HfZrTi (20-21) (space group P-6m2)
functional: ML-r²SCAN
WF: 3.6 eV

CaCu2S2 (space group P-3m1), interstitial H
functional: ML-DD-RSH-CAM
remark: further charges may be stable
trap level E<sub>t</sub> − E<sub>v</sub> (−/0): 1.6 eV

YGa/germanium(100) Schottky contact
functional: ML-r²SCAN
interfacial energy σ: -0.4 J m⁻²

KGaGeS<sub>4</sub> (space group P2<sub>1</sub>)
functional: ML-r²SCAN
high-frequency dielectric constant ε<sub>∞</sub> (r2SCAN): 4.2

Ba<sub>3</sub>SnO(110)/gallium arsenide (111)B
functional: ML-r2SCAN+rVV10
remark: this method failed a lab check
W<sub>sep</sub>: 1.4 J m⁻²

Fe<sub>2</sub>Co<sub>5</sub>Pd<sub>7</sub> (space group P-3m1)
functional: ML-r²SCAN
estimated bandgap: 0.0 eV

Zn<sub>2</sub>AuGa (102) (space group P4/mmm)
functional: ML-r²SCAN
WF: 4.5 eV

MgPd/silicon(111) Schottky contact
functional: ML-r²SCAN
interfacial energy σ: 0.4 J m⁻²

erbium pyrogermanate (Er<sub>2</sub>Ge<sub>2</sub>O<sub>7</sub>), (112) surface
functional: ML-r²SCAN
remark: 4f levels left out
IP: 6.6 eV

La<sub>2</sub>K<sub>2</sub>O<sub>2</sub>TeSe (space group P4mm), N<sub>O</sub> center
functional: ML-r2SCAN with HSE06 band edges
remark: further charges may be stable
trap level E<sub>t</sub> − E<sub>v</sub> (−/0): 0.7 eV

MgPd<sub>4</sub>Sn<sub>2</sub> (01-18) (space group R-3m)
functional: an ML model of the study of adsorption in HSE06+D4 (starting from r2SCAN's structures)
ΔE<sub>ads</sub> of H (HSE06-D4): -0.5 eV

GaP/In0.0625Al0.75Ga0.1875As on GaP(001)
functional: ML-HSE06+SOC
remark: this method failed a lab check
conduction band offset E<sub>c</sub>(In<sub>0.0625</sub>Al<sub>0.75</sub>Ga<sub>0.1875</sub>As) − E<sub>c</sub>(GaP): -0.4 eV